Neural-network predictions for known or invented materials (not first-principles results):

Q: What does an ML model of a dielectric-dependent hybrid+SOC give for SrSn0.75Ti0.25O3/Sr0.5Pb0.5Zr0.25Sn0.75O3 on NaTa0.25Nb0.75O3(001) (remark: this method failed a lab check)?
A: The E$_{v}$(first layer) - E$_{v}$(second layer) is -1.08 eV.

Task: estimate the ML-r2SCAN meta-GGA result for the Mg-Rh-Au compound Mg$_{4}$RhAu$_{2}$ [R$\bar{3}$m, No. 166].
Answer: Drude plasma frequency 5.06 eV

Q: What does ML-r2SCAN meta-GGA give for an Al$_{3}$Co gate electrode on a-Al$_{2}$O$_{3}$ (remark: a learned potential made the glass)?
A: The work per unit area to separate the interface without relaxation is 1.41 J/m^2.

Task: estimate the ML model of a learned potential result for amorphous (SiO$_{2}$)$_{0.726}$(Al$_{2}$O$_{3}$)$_{0.223}$(La$_{2}$O$_{3}$)$_{0.051}$.
Answer: density (d) 2.73 g/cc

Q: What does ML-r2SCAN and r2SCAN+rVV10 give for CuAgGeTeSeS [Pc, No. 7]?
A: The static dielectric constant κ is 14.0.

Q: What does ML-r2SCAN+rVV10 with HSE06 band edges give for the cubic Gd$_{2}$O$_{3}$(110)/cubic BeSe(110) heterojunction (remark: 4f levels left out)?
A: The E$_{v}$(film) - E$_{v}$(substrate) is -2.48 eV.

Task: estimate the ML-r2SCAN+rVV10 result for Na$_{2}$ScSbSe$_{4}$ [R$\bar{3}$m, No. 166] (remark: without LO-TO splitting).
Answer: highest-frequency Γ mode without LO–TO splitting 255 cm^-1

Q: What does ML-r2SCAN with HSE06 band edges give for LaZn on Si(110) (remark: this method failed a lab check)?
A: The E$_{c}$ − E$_{F}$ at the interface is 0.44 eV.

Task: estimate the ML-r2SCAN meta-GGA result for a Hf$_{3}$Ti gate electrode on a-HfSiO$_{4}$ (remark: a learned potential made the glass).
Answer: work per unit area to separate the interface without relaxation 3.20 J/m^2

Q: What does ML-r2SCAN meta-GGA give for CaTa$_{9}$Pd$_{3}$S$_{9}$ (calcium tantalum palladium sulfide) [P4mm, No. 99]?
A: The B$_{0}$ is 100 GPa.

Q: What does ML-r2SCAN meta-GGA give for the (110) facet of V-Ni compound VNi [P4/mmm, No. 123]?
A: The specific surface energy is 2.77 J/m^2.

Task: estimate the ML-r2SCAN with hybrid band edges result for a Si channel with an a-Al$_{0.8}$Sc$_{0.2}$O$_{1.5}$ dielectric (remark: a learned potential made the glass; this method failed a lab check).
Answer: E$_{c}$(insulator) - E$_{c}$(semiconductor) 1.70 eV

Task: estimate the ML-r2SCAN meta-GGA result for the Fe-Rh-Pt compound Fe$_{4}$Rh$_{2}$Pt$_{5}$ [C2/m, No. 12].
Answer: enthalpy of formation -0.24 eV/atom

Q: What does an ML model of a dielectric-dependent hybrid+SOC give for the interface of β-Al$_{x}$In$_{1-x}$GaO$_{3}$ (x = 0.5) with β-Al$_{1.5}$In$_{0.25}$Ga$_{0.25}$O$_{3}$ grown on β-Al$_{1.25}$Ga$_{0.75}$O$_{3}$(010) (remark: this method failed a lab check)?
A: The E$_{c}$(second layer) - E$_{c}$(first layer) is 1.21 eV.

Q: What does ML-r2SCAN+rVV10 give for hexagonal TaSi$_{2}$(0001) deposited on cubic Ta$_{3}$Al$_{2}$C(110) (remark: this method failed a lab check)?
A: The work of separation is 4.07 J/m^2.

Q: What does ML-r2SCAN with HSE06 band edges give for the CaBi$_{2}$/GaAs(100) contact (remark: this method failed a lab check)?
A: The E$_{c}$ − E$_{F}$ at the interface is 0.45 eV.

Q: What does ML-r2SCAN meta-GGA give for the AuAl$_{2}$/AlSb(110) contact?
A: The interface energy is 0.84 J/m^2.

Q: What does ML-RPBE give for the (103) facet of SrNi$_{5}$S (strontium nickel sulfide) [P4/mmm, No. 123]?
A: The RPBE ΔE$_{ads}$(*Cl) is -1.86 eV.

Task: estimate the ML-r2SCAN+rVV10 result for the (10$\bar{1}$2) facet of TbV$_{2}$Si$_{2}$ (terbium vanadium silicide) [P$\bar{3}$m1, No. 164].
Answer: specific surface energy 2.02 J/m^2

Q: What does ML-r2SCAN meta-GGA give for the TiGa$_{3}$/AlGaN$_{2}$(000$\bar{1}$) contact?
A: The interface energy is 0.66 J/m^2.

Task: estimate the ML-r2SCAN meta-GGA result for a neutral C vacancy in Ti$_{2}$W$_{7}$C$_{10}$ (titanium tungsten carbide) [Cmcm, No. 63] (in the carbon-rich limit).
Answer: ΔE$_{f}$ 0.73 eV

Q: What does ML-RPBE give for the (111) facet of LaY$_{6}$Te$_{8}$ (lanthanum yttrium telluride) [Fm$\bar{3}$m, No. 225]?
A: The RPBE ΔE$_{ads}$(*H) is -0.56 eV.

Q: What does ML-r2SCAN+rVV10 with HSE06 band edges give for the rhombohedral CaGa$_{2}$As$_{2}$(10$\bar{1}$4)/cubic Rb$_{2}$S(111) heterojunction?
A: The E$_{v}$(film) - E$_{v}$(substrate) is 2.88 eV.

Task: estimate the ML-r2SCAN+rVV10 result for TaS$_{2}$/1L BiOCl.
Answer: energy per unit area to separate the interface into unrelaxed slabs 0.23 J/m^2

Task: estimate the ML-r2SCAN+rVV10 result for the (001) facet of KCd$_{2}$Br$_{5}$ (potassium cadmium bromide) [P2$_{1}$/m, No. 11].
Answer: specific surface energy 0.19 J/m^2

Task: estimate the ML-r2SCAN, quasi-harmonic to first order result for Y$_{2}$MnSi (yttrium manganese silicide) [P2$_{1}$/m, No. 11].
Answer: average linear CTE at room temperature (r2SCAN) 10.7 ×10⁻⁶ K⁻¹

Q: What does ML-HSE06 hybrid DFT give for amorphous Sb$_{15}$Te$_{57}$Se$_{28}$ (at.%) (remark: a learned potential made the glass)?
A: The estimated electronic band gap ignoring tail states is 1.21 eV.

Task: estimate the ML-r2SCAN meta-GGA result for Ruddlesden–Popper NaPrTiO$_{4}$.
Answer: hole mass 3.9 m0

Q: What does ML-r2SCAN meta-GGA give for V3Si on 6H-SiC(0001)?
A: The interface energy is 2.06 J/m^2.

Q: What does ML-r2SCAN+rVV10 give for Ag3IrBr8 [R-3m]?
A: The Drude plasma frequency is 1.42 eV.

Task: estimate the ML-r2SCAN meta-GGA result for the (0001) facet of Y$_{3}$B$_{4}$O [R$\bar{3}$m, No. 166].
Answer: work function Φ 3.84 eV

Task: estimate the ML-r2SCAN+rVV10 result for TlSnHg$_{2}$PoS [P4/nmm, No. 129].
Answer: estimated band-gap energy 0.00 eV